Rough figures, taken from calculations and perturbed at random

Formula, Symmetry, Case, Method, Remark, Result
2H-WSe2, -, complex of substitutional Mo on the W site and N on the Se sublattice at nearest-neighbour separation, approximate HSE06, -, binding energy for all-neutral constituents -0.02 eV
rhombohedral LaAlO3, -, N_O-Sr_La pair, approximate HSE06, -, fixed-charge binding energy (q = +2) 0.45 eV
zinc-blende GaAs, -, boron replacing a gallium atom paired with a missing arsenic atom, approximate HSE06, B_Ga–v_As can rearrange into a lower defect; v_As can rearrange into a lower defect, "binding energy, neutral complex from neutral partners 0.26 eV"
α-Al2O3, -, nearest-neighbor pair of an oxygen vacancy and a Hf_Al substitution, approximate HSE06, -, association energy for Hf_Al(+1) + v_O(+1) → Hf_Al–v_O(+2) -0.16 eV
zinc-blende GaP, -, O_P-Te_P complex, approximate HSE06, the host may rearrange around O_P–Te_P(0), Fermi-level-dependent binding energy at mid-gap 0.43 eV
cubic Y2O3, -, Ge at a site normally held by Y paired with N on the O sublattice at nearest-neighbour distance, approximate HSE06, -, binding energy (attraction positive) for Ge_Y(+1) + N_O(+3) → Ge_Y–N_O(+4) 1.76 eV
InGaZnO4, P2/m, "complex of a single Zn atom replacing Ga and the Ga vacancy at nearest-neighbour separation, an ordered alloy", approximate HSE06, Zn_Ga–v_Ga(+1) can rearrange into a lower defect; the host may rearrange around Zn_Ga–v_Ga(+1); the host may rearrange around v_Ga(0); v_Ga can rearrange into a lower defect, charge-conserving binding energy for Zn_Ga(+1) + v_Ga(0) → Zn_Ga–v_Ga(+1) 2.15 eV
monoclinic HfO2, -, C on O's site next to N on O's site, approximate HSE06, a level of C_O–N_O may be missing, fixed-charge binding energy for C_O(+2) + N_O(-1) → C_O–N_O(+1) 2.62 eV
sphalerite (ZnS), -, vacancy of S next to a vacancy of Zn, approximate HSE06, -, association energy for v_S(0) + v_Zn(-2) → v_S–v_Zn(-2) 1.03 eV
alpha-quartz SiO2, -, "C on the Si site paired with an extra, interstitial Cu atom", approximate HSE06, C_Si–Cu_i can rearrange into a lower defect, fixed-charge binding energy for C_Si(0) + Cu_i(+1) → C_Si–Cu_i(+1) -0.01 eV
4H-SiC, P63mc, B substituting for C in the first coordination shell of substitutional P on the C site, approximate HSE06, -, binding energy at E_F = the conduction band's bottom 0.36 eV
wurtzite GaN, P63mc, "substitutional Fe on the Ga sublattice next to an extra, interstitial F atom", approximate HSE06, Fe_Ga–F_i can rearrange into a lower defect; F_i can rearrange into a lower defect, pair binding energy at total charge -1 0.59 eV
"In0.5Ga0.5As, with In and Ga in alternate (001) planes (the real alloy is mostly random)", -, Si substituting for Ga beside Si substituting for Ga, approximate HSE06, Si_Ga–Si_Ga(+2) can rearrange into a lower defect, reaction energy gain for Si_Ga(+1) + Si_Ga(+1) → Si_Ga–Si_Ga(+2) 0.45 eV
HfZrO4, Pc, "single W atom replacing Hf in the first coordination shell of Mg on the Hf sublattice, an ordered alloy", approximate HSE06, -, binding energy (positive if they attract) (Mg_Hf(-2) + W_Hf(+2) → Mg_Hf–W_Hf(0)) 0.84 eV
rock-salt MgO, -, Sc_Mg substitutional defect and substitutional Al on the Mg site side by side, approximate HSE06, -, "binding energy, neutral complex from neutral partners 0.1 eV"
hexagonal La2O3, P-3m1, vacancy on the O sublattice paired with Al occupying one La site at nearest-neighbour distance, approximate HSE06, -, binding energy for Al_La(0) + v_O(0) → Al_La–v_O(0) 0.05 eV